Surrogate-model predictions

ML-predicted r2SCAN+rVV10 run on TiSe₂(0001) (P3̄m1) grown on RuAl(110) (Pm3̄m) finished: work per unit area to separate the interface into two free surfaces = 1.59 J/m^2
ML-predicted r2SCAN+rVV10 run on FeCo(110) (Pm3̄m) grown on NdPt₂(111) (Fd3̄m) finished: work per unit area to separate the interface into two free surfaces = 3.54 J/m^2
ML-predicted r2SCAN+rVV10 run on Cmcm ScGe(001) on C2/c YNbO4(010) (remark: this method failed a lab check: work of separation) finished: work per unit area to separate the interface into two free surfaces = 1.3 J/m^2
ML-predicted r2SCAN+rVV10 run on W₂B(101) (I4/mcm) grown on SrIn₂P₂(0001) (P6₃/mmc) (remark: this method failed a lab check: work of separation) finished: work per unit area to separate the interface into two free surfaces = 2.53 J/m^2
ML-predicted r2SCAN+rVV10 run on PtTe₂(0001) (P3̄m1) grown on ErAs(100) (Fm3̄m) finished: work per unit area to separate the interface into two free surfaces = 0.59 J/m^2
ML-predicted r2SCAN+rVV10 run on Cmcm YGe3(010) on Pnma BiCuS2(001) (remark: this method failed a lab check: work of separation) finished: work per unit area to separate the interface into two free surfaces = 1.91 J/m^2
ML-predicted r2SCAN+rVV10 run on Zr₃Te(110) (I4̄) grown on Co₂FeSi(110) (Fm3̄m) finished: work per unit area to separate the interface into two free surfaces = 4.14 J/m^2
ML-predicted r2SCAN+rVV10 run on I4/mmm ZrH2(101) on P-3m1 ZrSe2(0001) (remark: this method failed a lab check: work of separation) finished: work per unit area to separate the interface into two free surfaces = 0.8 J/m^2
ML-predicted r2SCAN+rVV10 run on R-3m KHoS2(10-14) on I-42m Cu2HgSiTe4(110) finished: work per unit area to separate the interface into two free surfaces = 0.48 J/m^2
ML-predicted r2SCAN+rVV10 run on CdSe(0001)A (P6₃mc) grown on MoSe₂(0001) (P6₃/mmc) finished: work per unit area to separate the interface into two free surfaces = 0.26 J/m^2
ML-predicted r2SCAN+rVV10 run on HfGeO₄(001) (I4₁/a) grown on LaInO₃(100) (Pnma) finished: work per unit area to separate the interface into two free surfaces = 1.47 J/m^2
ML-predicted r2SCAN+rVV10 run on TaGe₂(0001) (P6₂22) grown on PdAs₂(111) (Pa3̄) finished: work per unit area to separate the interface into two free surfaces = 2.53 J/m^2